{"compound": "Sn8AgAs7S32", "space_group": "P1, #1", "method": "ML-HSE06", "estimated band gap [eV]": 1.33}
{"compound": "V3Sn5O12F", "space_group": "P6_3/m, #176", "method": "ML-HSE06", "estimated band gap [eV]": 3.18}